Estimated by a model fitted to DFT

Calculations on AlF3(0001) on Te2O5(100) with ML-estimated r2SCAN+rVV10 yield an ideal work of separation (W_sep) of 1.46 J/m².
With ML-estimated r2SCAN+rVV10, we obtain for ScPtSb(110) on InSb(100) an ideal work of separation (W_sep) of 1.28 J/m².
With ML-estimated r2SCAN+rVV10, we obtain for Fe3Al(100) on cubic La(100) an ideal work of separation (W_sep) of 2.76 J/m².
With ML-estimated r2SCAN+rVV10, we obtain for MnPd(110) on Ir4Si5(100) an ideal work of separation (W_sep) of 3.09 J/m².